A fitted model's guesses for real and hypothetical materials:

Calculations on tetragonal Sc4Co3Ga16 (P4/mmm) with ML-r2SCAN yield a volume-normalised absorption cross-section of a small spherical particle in water over 400–700 nm of 10 μm²/μm³.

With ML-r2SCAN, we obtain for monoclinic Ca2CuSn6 (Cm) an ε_2^inter(0.75 eV) of 68.